Estimated by a model fitted to DFT

rhombohedral CuGaO2(01-12) covered by cubic NiMnSb(110) was studied in ML-r²SCAN+rVV10 (remark: this method failed a lab check: work of separation), where its work of separation (WoS) equals 1.18 J m-2.